Estimates, from a fitted model

# ML-estimated highest phonon frequency [THz]; ML-estimated coefficient of thermal conductivity [W/(cm K)]; ML-estimated bulk modulus B [GPa]; ML-estimated atomic volume Ω [Å³]
PrSbO4, 22.1, 0.0451, 140, 13.54
Rb3FeO8, 28.4, 0.0128, 29, 16.81
Mn2Ni2PdF16, 18.5, 0.0251, 32, 11.93
Pb0.4Sn0.4Pd0.016In0.184Te, 1.45, 0.0109, 39, 32.2
Li2S5, 16.0, 0.0236, 21, 19.74
Cs2LiGa0.99Cr0.01F6, 17.2, 0.0119, 27, 17.23
As2Pd3S8, 14.4, 0.0381, 18, 22.2
Ba3Sb3Ga, 5.52, 0.0086, 31, 37.5